Surrogate-model predictions

{"formula": "alpha-Al2O3", "case": "As–F complex (AsO–FO)", "xc": "estimated HSE06", "remark": "shallow levels aren't counted", "(+5/+6) thermodynamic transition level above the valence band edge [eV]": 0.17}
{"formula": "monoclinic ZrO2", "case": "Ca–In complex (CaZr–InZr)", "xc": "ML-estimated HSE06", "remark": "shallow levels aren't counted", "(-1/0) thermodynamic transition level above the valence band edge [eV]": 0.84}
{"formula": "BN", "sg": "F-43m", "case": "Al on B's site next to F on N's site", "xc": "surrogate HSE06", "E_b (Al_B[0] + F_N[+2] -> (Al_B-F_N)[+2], positive if bound) [eV]": 0.61}
{"formula": "m-HfO2", "case": "Be–N complex (Be_i–N_i)", "xc": "ML-estimated HSE06", "remark": "shallow levels aren't counted", "(-3/-1) thermodynamic transition level above the valence band edge [eV]": 5.39}
{"formula": "zinc blende InP", "case": "migration of the Sr_In–V_In pair, q = -4", "xc": "ML-predicted r2SCAN", "migration barrier [eV]": 1.93}
{"formula": "diamond (C)", "case": "Ga–H complex (Ga_C–H_i)", "xc": "surrogate HSE06", "remark": "shallow levels aren't counted", "(-2/-1) thermodynamic transition level above the valence band edge [eV]": 4.94}
{"formula": "wurtzite ZnO", "case": "Si–Fe complex (Si_O–Fe_i)", "xc": "ML-estimated HSE06", "E_b (neutral pair from neutral constituents, positive if bound) [eV]": 0.69}
{"formula": "4H-SiC", "case": "Cl–F complex (ClC–FC)", "xc": "estimated HSE06", "remark": "shallow levels aren't counted", "(-1/0) thermodynamic transition level above the valence band edge [eV]": 2.91}
{"formula": "monoclinic Ga2O3", "case": "gallium divacancy (VGa–VGa)", "xc": "surrogate HSE06", "remark": "shallow levels aren't counted", "(0/+2) thermodynamic transition level above the valence band edge [eV]": 1.26}
{"formula": "hexagonal GaN", "case": "Mo–Si complex (MoGa–SiGa)", "xc": "ML-estimated HSE06", "remark": "shallow levels aren't counted", "(+3/+4) thermodynamic transition level above the valence band edge [eV]": 0.29}
{"formula": "diamond cubic Si", "case": "substitutional Pd impurity next to interstitial vanadium", "xc": "estimated HSE06", "E_b (Pd_Si[-1] + vanadium_i[0] -> (Pd_Si-vanadium_i)[-1], positive if bound) [eV]": 1.51}
{"formula": "bixbyite In2O3", "case": "Zn–N complex (Zn_In–N_i)", "xc": "ML-predicted HSE06", "E_b (Zn_In[-1] + N_i[+1] -> (Zn_In-N_i)[0], positive if bound) [eV]": 1.13}